Approximate values from a learned model for materials that may not exist (not simulated directly)

ZnIn12Ag3Sn2 (C2/m) was studied in ML-r2SCAN meta-GGA, where its elastic constant (C11) equals 68 GPa. Within ML-r2SCAN meta-GGA, HfCrRh5 (P4/mmm) is found to have an elastic constant (C11) of 380 GPa. MgAlGa<sub>4</sub>Ag<sub>2</sub> (P4/mmm, #123) was studied in ML-r2SCAN meta-GGA, where its elastic constant (C11) equals 91 GPa. Ca<sub>3</sub>Cr<sub>2</sub>Sn<sub>13</sub>RhC<sub>2</sub> (R-3m, #166) was studied in ML-r2SCAN meta-GGA, where its elastic constant (C11) equals 110 GPa. TaAlGa (Fdd2, #43) was studied in ML-r2SCAN meta-GGA, where its elastic constant (C11) equals 295 GPa. Within ML-r2SCAN meta-GGA, Ba<sub>2</sub>GaTe<sub>3</sub> (Immm, #71) is found to have an elastic constant (C11) of 56 GPa. Within ML-r2SCAN meta-GGA, Nb6ScAl (Pm-3) is found to have an elastic constant (C11) of 233 GPa. Hf(SN2)2 (Pbcn) was studied in ML-r2SCAN meta-GGA, where its elastic constant (C11) equals 95 GPa. Within ML-r2SCAN meta-GGA, ordered Hf<sub>0.5</sub>Zr<sub>2</sub>Ti<sub>0.5</sub>Si<sub>2</sub> (P4/m, #83) is found to have an elastic constant (C11) of 279 GPa. CaAgAl (Imma, #74) was studied in ML-r2SCAN meta-GGA, where its elastic constant (C11) equals 115 GPa. C<sub>15</sub>H<sub>13</sub>RbN<sub>2</sub>OS<sub>2</sub> (P-1, #2) was studied in ML-r²SCAN+rVV10, where its elastic constant (C11) equals 16 GPa. Within ML-r2SCAN meta-GGA, K2NaTlF6 (Fm-3m) is found to have an elastic constant (C11) of 94 GPa. LaRhAg (Pnma, #62) was studied in ML-r2SCAN meta-GGA, where its elastic constant (C11) equals 113 GPa. Within ML-r2SCAN meta-GGA, HoAuGe (P6<sub>3</sub>mc, #186) is found to have an elastic constant (C11) of 193 GPa. Within ML-r2SCAN meta-GGA, CuPdAu (C2/m, #12) is found to have an elastic constant (C11) of 219 GPa. NaCa3(HAsO4)2(AsO4) (C2/c) was studied in ML-r2SCAN meta-GGA, where its elastic constant (C11) equals 127 GPa.